{"compound": "film of crystalline Ta3HfN4 on a-Al2O3", "method": "ML-r²SCAN", "remark": "a learned potential made the glass", "unrelaxed work of separation [J/m²]": 1.0}
{"compound": "Ir3Mg on amorphous SiO2", "method": "ML-r²SCAN", "remark": "a learned potential made the glass; this method failed a lab check", "effective work function [eV]": 3.7}